Surrogate-model predictions for known or invented materials (not first-principles results)

Calculations on a tetragonal AgFe2InTe4(100) slab (space group I-42m) with ML-r2SCAN+rVV10 yield a surface energy γ of 0.53 J m-2.